Calculated results with some random noise added

Q: What does approximate HSE06 give for a vacancy on the tungsten site in 2H-WSe2 (remark: at or just beyond a band edge in HSE06)?
A: The +1/0 transition level relative to the CBM (downward) is 1.36 eV.

Task: estimate the approximate HSE06 result for Cl in place of one O atom in α-Al2O3 (remark: the host may rearrange around Cl_O(-1)).
Answer: +1/-1 level relative to the VBM 7.53 eV

Task: estimate the approximate HSE06 result for La at a site normally held by Sr in the first coordination shell of substitutional Mg on the Ti site in tetragonal SrTiO3 [I4/mcm] (remark: sensitive to the host's soft mode; the perfect host can distort, which the reference lacks; the host may rearrange around La_Sr–Mg_Ti(+1)).
Answer: +1/-1 thermodynamic level (from VBM) 1.06 eV

Q: What does approximate r2SCAN give for Ge_i^+4 in HfSiO4 [I41/amd] (zircon-type) (remark: r2SCAN's barrier changed by +0.46 eV from the smaller supercell to the larger, so it may not be converged in the cell's size)?
A: The long-range migration barrier (along [0 0 1]) is 1.05 eV.

Task: estimate the approximate HSE06 result for P on C's site next to P on C's site in diamond.
Answer: binding energy (positive if they attract) (P_C(+1) + P_C(+1) → P_C–P_C(+2)) -2.78 eV

Q: What does approximate HSE06 give for the Mg_Sc-V_O complex in cubic Sc2O3?
A: The pair binding energy (Mg_Sc(-1) + v_O(0) → Mg_Sc–v_O(-1)) is 0.3 eV.

Task: estimate the approximate HSE06 result for Cl at a site normally held by C adjacent to C at a site normally held by Si in 4H-SiC (remark: C_Si–Cl_C can rearrange into a lower defect).
Answer: pair binding energy at total charge +1 2.96 eV

Task: estimate the approximate HSE06 result for the Sc_Zr-V_O complex in monoclinic ZrO2 [P21/c].
Answer: 0/-1 thermodynamic level (from VBM) 4.52 eV

Task: estimate the approximate HSE06 result for the Al_Ga-O_i complex in InGaZnO4 [P2/m] (an ordered alloy).
Answer: binding energy of the neutral pair 1.1 eV

Q: What does approximate HSE06 give for a complex of boron substituting for silicon and interstitial cobalt in silicon?
A: The binding energy (positive if they attract) (Fermi level at mid-gap) is 0.19 eV.

Task: estimate the approximate HSE06 result for the V_Hf-V_O complex in polar orthorhombic HfO2 (remark: v_Hf(-4) may not be converged; v_Hf can rearrange into a lower defect).
Answer: binding energy of the pair in charge state -3 1.41 eV

Task: estimate the approximate HSE06 result for the nearest-neighbour configuration of the N-on-S substitution and one Nb atom in place of a host W atom in 2H-WS2 [P63/mmc].
Answer: fixed-charge binding energy (q = 0) 0.04 eV

Q: What does approximate HSE06 give for a single N atom replacing S adjacent to N substituting for S in 2H-MoS2 [P63/mmc] (remark: N_S–N_S(-2) has its parts in two layers)?
A: The complex binding energy, N_S(-1) + N_S(-1) → N_S–N_S(-2) is 0.13 eV.

Q: What does approximate HSE06 give for C in place of one N atom beside Be on the Al site in w-AlN (remark: Be_Al–C_N(+6) can rearrange into a lower defect; Be_Al–C_N(+6) may not be converged; Be_Al–C_N(+4) may not be converged)?
A: The energy of the +6/+4 transition above the valence band top is -0.05 eV.

Task: estimate the approximate HSE06 result for the F_O-N_O pair in rutile SnO2.
Answer: transition level for +1/0 relative to the VBM 2.11 eV

Task: estimate the approximate r2SCAN result for S migration by the interstitial mechanism in AlAs [F-43m] (zinc-blende, charge 0).
Answer: kinetic barrier to long-range diffusion (in all three dimensions) 1.15 eV

Task: estimate the approximate r2SCAN result for the interstitial Ge atom carrying total charge +4 in HfZrO4 [Pc] (ordered ferroelectric).
Answer: migration energy (along [1 0 0]) 2.17 eV

Q: What does approximate HSE06 give for the C_Ga-Sc_Ga complex in wurtzite GaN [P63mc]?
A: The binding energy, neutral complex from neutral partners is -0.12 eV.

Q: What does approximate HSE06 give for In(Zn) diffusing via V(Zn), q = -1 in ZnS [F-43m] (zinc-blende)?
A: The migration barrier (in all three dimensions) is 1.75 eV.

Q: What does approximate HSE06 give for the first-neighbour pair formed by Mg substituting for Zn and the Cl_O substitutional defect in wurtzite ZnO [P63mc]?
A: The binding energy at E_F = the valence band's top is -0.01 eV.

Q: What does approximate HSE06 give for the Al_Ge-Y_Ge complex in α-quartz GeO2 [P3121] (remark: Al_Ge–Y_Ge can rearrange into a lower defect)?
A: The thermodynamic -1/-2 level above the valence band is 2.84 eV.

Q: What does approximate HSE06 give for a complex of a Zn atom occupying a Ga site and a Li atom at an interstitial site in β-Ga2O3?
A: The binding energy, neutral complex from neutral partners is 4.02 eV.